Neural-network predictions (not calculations):

formula & space group & system & functional & remark & transition level ε(0/-1) measured from the VBM [eV] \\
\hline
GaAlSb2 & R3m & Te on Sb's site & ML-HSE06 & further charges may be stable & 1.27 \\